Calculated results with some random noise added

Task: estimate the approximate HSE06 result for a complex of calcium at a hafnium site and interstitial copper in monoclinic HfO2.
Answer: E_C − ε(-1/-3) 0.28 eV